The dilute limit of Si doping in Ta (space group I4/mmm, no. 139) was studied in ML-r2SCAN meta-GGA, where its impurity solution energy relative to its pure element equals -0.9 eV. Within ML-r2SCAN meta-GGA, Rh₂HfSr (space group P4/mmm, no. 123) is found to have a bare plasma frequency ωpl of 4.3 eV. bct In (101) on top of cubic AlAs (110) was studied in ML-r2SCAN+rVV10 (remark: this method failed a lab check), where its work of separation per unit area equals 0.7 J/m^2. Pt₃AlLa₂As₄ (space group P4̄m2, no. 115) was studied in ML-r2SCAN meta-GGA, where its bare plasma frequency ωpl equals 3.5 eV. Within an ML model of the study of a defect (r2SCAN, against HSE06's band edges), Al on Mg's site in Mg8ZnN6 (space group P63/mcm) (remark: further charges may be stable) is found to have a formation energy of the defect with the Fermi level at mid-gap, under growth conditions that favour it of -0.2 eV. Within ML-r2SCAN with HSE06 band edges, Ti₃Ga in contact with InAlAs₂ (110) (remark: this method failed a lab check) is found to have an electron Schottky barrier of 0.4 eV. Within ML-r2SCAN+rVV10 with HSE06 band edges, hexagonal TaB₂ (101̄1)/monoclinic Ga₂S₃ (010) (remark: this method failed a lab check) is found to have an electron Schottky barrier of 1.3 eV. A neutral V_O center in RuZr₂O₆ (space group I4/mmm, no. 139) (oxygen-rich environment) was studied in ML-r2SCAN meta-GGA, where its formation energy equals 3.5 eV. Mg₂Si₇WCN₁₁ (space group P2₁/c, no. 14) was studied in ML-r2SCAN meta-GGA, where its bulk elastic modulus equals 199 GPa. FeSn6SbO16 (space group Pmmm) was studied in ML-r2SCAN+U, with PBEsol+U's ε∞, where its ε(0) equals 14. Within ML-r2SCAN with HSE06 band edges, HfSi in contact with AlGaN₂ (0001) (remark: this method failed a lab check) is found to have an electron Schottky barrier of 1.4 eV. Te migration by the vacancy mechanism in MgTe (space group F-43m) (charge: -2, path: the easiest) was studied in ML-r2SCAN on a learned potential's paths, where its migration energy barrier equals 1.3 eV. The (110) facet of ZrO₂ (space group P4₂/mnm, no. 136) was studied in ML-r2SCAN+U, where its γ_surf equals 1.2 J/m^2. Within ML-r2SCAN+rVV10, ordered Sr₀.₅Ca₀.₅O₂H (space group P1, no. 1) (temperature: 300) is found to have a lattice contribution to the thermal conductivity at room temperature (directional average, single isotope per element, r2SCAN + BTE) of 2.4 W m⁻¹ K⁻¹. Within ML-r2SCAN meta-GGA, Ba3CaO4 (space group Pc) is found to have a lattice contribution to the thermal conductivity at room temperature (directional average, single isotope per element, r2SCAN + BTE) of 1.7 W m⁻¹ K⁻¹. A neutral V_Fe center in BiFe₃ (space group P6₃/mmc, no. 194) (iron-rich environment) was studied in ML-r2SCAN meta-GGA, where its formation energy equals 0.4 eV. SnHgAg₂S₄ (space group I4̄2m, no. 121) was studied in ML-r2SCAN+rVV10 (remark: without LO-TO splitting), where its highest optical phonon frequency at Γ equals 343 cm^-1. The (103) facet of ordered GaSb₀.₅As₀.₅ (space group P4̄m2, no. 115) was studied in an ML model of the study of adsorption in HSE06 (starting from r2SCAN's structures), where its H adsorption energy (HSE06) equals 0.5 eV. Within ML-r2SCAN+rVV10, Sr₂P₇Br (space group R3̄m, no. 166) (remark: without LO-TO splitting) is found to have a highest optical phonon frequency at Γ of 464 cm^-1. ZrO₂ with a crystalline W₃RuC₄ overlayer was studied in ML-r2SCAN meta-GGA (remark: a learned potential made the glass), where its work of adhesion Wad for rigid separation equals 1.7 J/m^2. IrGa in contact with In₂AsP (110) was studied in ML-r2SCAN meta-GGA, where its interfacial energy σ equals 0.7 J/m^2. Within ML-r2SCAN+rVV10, the (101̄0) facet of GaCuSrP₂ (space group P6₃mc, no. 186) (from the bulk band edges) is found to have an ionization potential of 3.0 eV. a-(SiO₂)₀.₈₈₃(Ta₂O₅)₀.₁₁₇ was studied in ML-r2SCAN meta-GGA (remark: a learned potential made the glass), where its estimated gap with tail states equals 4.3 eV. Within ML-r2SCAN+rVV10, bilayer AgInP2Se6 (remark: this method failed a lab check) is found to have a separation energy per unit area of 0.27 J/m^2. Within ML-r2SCAN meta-GGA, PbPd on amorphous Al2O3 with 4.5 O/nm² between them (remark: a learned potential made the glass) is found to have a work of adhesion Wad for rigid separation of 2.0 J/m^2. Within ML-HSE06 hybrid DFT, Ni₅Co₂ (space group C2/c, no. 15) is found to have an estimated bandgap energy of 0.0 eV. Within ML-r2SCAN meta-GGA, ZnCu₂SiS₄ (space group I4̄, no. 82) is found to have a bulk elastic modulus of 88 GPa. Nd2SiO5 (space group C2/c) was studied in ML-r2SCAN, quasi-harmonic to first order, where its r2SCAN-calculated average linear thermal expansivity at room temperature equals 6 10⁻⁶/K. Within ML-r2SCAN+D4, MnRb₆H₄S₃ (space group I4/mmm, no. 139) is found to have an estimated bandgap energy of 1.8 eV. The (10-12) surface of Sc3Bi2S (space group P-3m1) was studied in ML-RPBE, where its H adsorption energy (RPBE) equals 0.1 eV. PtAl₆Nb₈Ti₄ (space group P3̄m1, no. 164) was studied in ML-r2SCAN meta-GGA, where its bare plasma frequency ωpl equals 2.5 eV. Within ML-r2SCAN meta-GGA, SmK₃Si₂O₇ (space group P6₃/mcm, no. 193) is found to have a bulk elastic modulus of 78 GPa.